# ML estimates for real and hypothetical materials

We ran ML-r²SCAN+rVV10 on P2Te5 (C2/m) (at 300 K) and found that its median phonon lifetime (heat-carrying modes) is 7.9 ps.
We ran ML-DFT-r2SCAN on GaSeO₄F (C2/c) (for T = 300 K) and found that its median phonon lifetime (heat-carrying modes) is 5.9 ps.